P4Se3 (Pnma, no. 62), at 300 K by ML-r²SCAN => isotope-pure lattice thermal conductivity (LTC) 1.10 W/m-K
Mg2InPN4 (Pmn2_1, no. 31), at 300 K by ML-r²SCAN => isotope-pure lattice thermal conductivity (LTC) 32.0 W/m-K
SrP2O6 (C2/c, no. 15), at 300 K by ML-r²SCAN => isotope-pure lattice thermal conductivity (LTC) 2.13 W/m-K
Cs5MnCrFe3F16 (Imma, no. 74), at 300 K by ML-r2SCAN+U => isotope-pure lattice thermal conductivity (LTC) 0.93 W/m-K
Mg3VS4 (P-6m2, no. 187), at 300 K by ML-r2SCAN+rVV10 => isotope-pure lattice thermal conductivity (LTC) 9.3 W/m-K
cubic double perovskite Sr2NiIrO6, at 300 K by ML-r2SCAN+U => isotope-pure lattice thermal conductivity (LTC) 4.6 W/m-K
Ra2CaSb2 (P1, no. 1), at 300 K by ML-r2SCAN+rVV10 => isotope-pure lattice thermal conductivity (LTC) 0.78 W/m-K
CsYO2 (R-3m, no. 166) by ML-r²SCAN => direction-averaged phonon thermal conductivity of the isotopically pure crystal at 300 K from the Boltzmann transport equation with r2SCAN 6.3 W/m-K
KNaIn2S4 (R-3m, no. 166) by ML-r2SCAN+rVV10 => direction-averaged phonon thermal conductivity of the isotopically pure crystal at 300 K from the Boltzmann transport equation with r2SCAN 3.16 W/m-K
Li7CuF8 (Fm-3m, no. 225), at 300 K by ML-r²SCAN => isotope-pure lattice thermal conductivity (LTC) 2.63 W/m-K
Na3FeF6 (P21/c) by ML-r²SCAN => direction-averaged phonon thermal conductivity of the isotopically pure crystal at 300 K from the Boltzmann transport equation with r2SCAN 1.20 W/m-K
Zn2HgTe3 (Cc, no. 9) by ML-r²SCAN => direction-averaged phonon thermal conductivity of the isotopically pure crystal at 300 K from the Boltzmann transport equation with r2SCAN 1.83 W/m-K
K2LiLuAs2 (Pmm2) by ML-r2SCAN+rVV10 => direction-averaged phonon thermal conductivity of the isotopically pure crystal at 300 K from the Boltzmann transport equation with r2SCAN 1.97 W/m-K
Ca3Si2B6O16 (P-1, no. 2), at 300 K by ML-r²SCAN => isotope-pure lattice thermal conductivity (LTC) 6.1 W/m-K
CdZn2Te3 (Imm2, no. 44), at 300 K by ML-r2SCAN+rVV10 => isotope-pure lattice thermal conductivity (LTC) 7.1 W/m-K
Rb5KTi2O7 (P2_1, no. 4), temperature: 300 by ML-r²SCAN => direction-averaged phonon thermal conductivity of the isotopically pure crystal at 300 K from the Boltzmann transport equation with r2SCAN 0.59 W/m-K
CaMg3TeS3 (P3, no. 143), temperature: 300 by ML-r²SCAN => direction-averaged phonon thermal conductivity of the isotopically pure crystal at 300 K from the Boltzmann transport equation with r2SCAN 4.1 W/m-K
RbYZnTe3 (Cmcm), at 300 K by ML-r2SCAN+rVV10 => isotope-pure lattice thermal conductivity (LTC) 1.16 W/m-K
YP5O14 (P1, no. 1), temperature: 300 by ML-r²SCAN => direction-averaged phonon thermal conductivity of the isotopically pure crystal at 300 K from the Boltzmann transport equation with r2SCAN 1.37 W/m-K
Cs2AgSb (Cmcm), temperature: 300 by ML-r2SCAN+rVV10 => direction-averaged phonon thermal conductivity of the isotopically pure crystal at 300 K from the Boltzmann transport equation with r2SCAN 0.61 W/m-K
BaCeSb2 (R-3m, no. 166), temperature: 300 by ML-r2SCAN+rVV10 => direction-averaged phonon thermal conductivity of the isotopically pure crystal at 300 K from the Boltzmann transport equation with r2SCAN 7.3 W/m-K
FrCs3Mg2Te4 (I-43m, no. 217), at 300 K by ML-r2SCAN+rVV10 => isotope-pure lattice thermal conductivity (LTC) 0.50 W/m-K
SrGaSiS4 (P2_1, no. 4), at 300 K by ML-r2SCAN+rVV10 => isotope-pure lattice thermal conductivity (LTC) 1.41 W/m-K
BeSiS3 (C222), at 300 K by ML-r²SCAN => isotope-pure lattice thermal conductivity (LTC) 24.8 W/m-K